# Machine-learning estimates for materials that may not exist (not simulated directly)

Within ML-DFT-r2SCAN, Th3NiRhPdAl3 (P-6) is found to have a universal anisotropy index (5G_V/G_R + K_V/K_R − 6) of 0.47.
Within ML-DFT-r2SCAN, Al₃Sr₄Si (Pmm2, no. 25) is found to have a universal anisotropy index (5G_V/G_R + K_V/K_R − 6) of 0.64.
La7Os4C9 (C2/m) was studied in ML-DFT-r2SCAN, where its universal anisotropy index (5G_V/G_R + K_V/K_R − 6) equals 1.10.
Cs2YI4 (I4/mmm) was studied in ML-r²SCAN+U+rVV10, where its universal anisotropy index (5G_V/G_R + K_V/K_R − 6) equals 1.62.
ordered Sc₀.₈₇₅Al₀.₁₂₅N (P1̄, no. 2) was studied in ML-DFT-r2SCAN, where its universal anisotropy index (5G_V/G_R + K_V/K_R − 6) equals 0.0260.
V₄TiZnO₁₂ (C2, no. 5) was studied in ML-r²SCAN+U, where its universal anisotropy index (5G_V/G_R + K_V/K_R − 6) equals 0.70.
Within ML-DFT-r2SCAN, Pt₆CaP₂ (Pm3̄m, no. 221) is found to have a universal anisotropy index (5G_V/G_R + K_V/K_R − 6) of 0.65.
Mg₂Ir₃Zr (Cmmm, no. 65) was studied in ML-DFT-r2SCAN, where its universal anisotropy index (5G_V/G_R + K_V/K_R − 6) equals 0.204.
YGa₃Ge₃Mo₄C₂ (R3̄, no. 148) was studied in ML-DFT-r2SCAN, where its universal anisotropy index (5G_V/G_R + K_V/K_R − 6) equals 0.30.
Within ML-DFT-r2SCAN, Nb₂NAs (R3̄m, no. 166) is found to have a universal anisotropy index (5G_V/G_R + K_V/K_R − 6) of 1.23.
Sn₂MoMg (R3̄m, no. 166) was studied in ML-DFT-r2SCAN, where its universal anisotropy index (5G_V/G_R + K_V/K_R − 6) equals 0.83.
Au₄HoAs₂ (P4₂/mnm, no. 136) was studied in ML-DFT-r2SCAN, where its universal anisotropy index (5G_V/G_R + K_V/K_R − 6) equals 1.29.
Within ML-DFT-r2SCAN, MgHgGe2P4 (I-4) is found to have a universal anisotropy index (5G_V/G_R + K_V/K_R − 6) of 0.63.
Sc₂S₅ (Imm2, no. 44) was studied in ML-r²SCAN+rVV10, where its universal anisotropy index (5G_V/G_R + K_V/K_R − 6) equals 2.14.
Sr5Ca5FeCoO12 (P-1) was studied in ML-r²SCAN+U, where its universal anisotropy index (5G_V/G_R + K_V/K_R − 6) equals 0.091.
Within ML-DFT-r2SCAN, Cu₄BaCaSi₄ (P4/mmm, no. 123) is found to have a universal anisotropy index (5G_V/G_R + K_V/K_R − 6) of 0.271.
CoMn₄Ti₅ (P4/mmm, no. 123) was studied in ML-DFT-r2SCAN, where its universal anisotropy index (5G_V/G_R + K_V/K_R − 6) equals 0.226.
Within ML-DFT-r2SCAN, Zn₅SrSi₃ (Cmcm, no. 63) is found to have a universal anisotropy index (5G_V/G_R + K_V/K_R − 6) of 0.60.
Within ML-DFT-r2SCAN, Pd₂Ag₂Zn₂Y (P3m1, no. 156) is found to have a universal anisotropy index (5G_V/G_R + K_V/K_R − 6) of 0.43.
Within ML-DFT-r2SCAN, Co₂Ge₃P₅Au₂ (R3̄m, no. 166) is found to have a universal anisotropy index (5G_V/G_R + K_V/K_R − 6) of 0.92.
Sn₆V₆Mg₄Y₃ (P6/mmm, no. 191) was studied in ML-DFT-r2SCAN, where its universal anisotropy index (5G_V/G_R + K_V/K_R − 6) equals 0.128.
Within ML-DFT-r2SCAN, BaSc4Ga7AgAu (Pmmn) is found to have a universal anisotropy index (5G_V/G_R + K_V/K_R − 6) of 0.36.
Within ML-DFT-r2SCAN, Fe3AlGa4 (Pmmm) is found to have a universal anisotropy index (5G_V/G_R + K_V/K_R − 6) of 0.67.
NiFe₂Na₂As₅O₁₇ (C2/m, no. 12) was studied in ML-r²SCAN+U, where its universal anisotropy index (5G_V/G_R + K_V/K_R − 6) equals 0.68.
Within ML-DFT-r2SCAN, Cu₃Si₃Ag₂PPd₆Rh (Amm2, no. 38) is found to have a universal anisotropy index (5G_V/G_R + K_V/K_R − 6) of 1.08.
La₂Si₃O₉ (P6₃/m, no. 176) was studied in ML-DFT-r2SCAN, where its universal anisotropy index (5G_V/G_R + K_V/K_R − 6) equals 0.90.
BaGa4Cu (Pmma) was studied in ML-DFT-r2SCAN, where its universal anisotropy index (5G_V/G_R + K_V/K_R − 6) equals 1.10.
Within ML-DFT-r2SCAN, Sn₄Cu₄Sr₃ (Immm, no. 71) is found to have a universal anisotropy index (5G_V/G_R + K_V/K_R − 6) of 0.254.
Within ML-DFT-r2SCAN, RbBiSrS₃ (P2₁/m, no. 11) is found to have a universal anisotropy index (5G_V/G_R + K_V/K_R − 6) of 0.81.
Cu₃Co (P4/mmm, no. 123) was studied in ML-DFT-r2SCAN, where its universal anisotropy index (5G_V/G_R + K_V/K_R − 6) equals 2.17.
RhZr₃Ti₂ (Cmmm, no. 65) was studied in ML-DFT-r2SCAN, where its universal anisotropy index (5G_V/G_R + K_V/K_R − 6) equals 0.36.
Within ML-DFT-r2SCAN, IrLa₂ (Fm3̄m, no. 225) is found to have a universal anisotropy index (5G_V/G_R + K_V/K_R − 6) of 0.85.